Estimates for ideal, clean interfaces

a cubic K₂O(111)/rhombohedral YI₃(0001) junction was studied in estimated r2SCAN+rVV10, where its work per unit area to separate the interface into two free surfaces equals 0.24 J/m².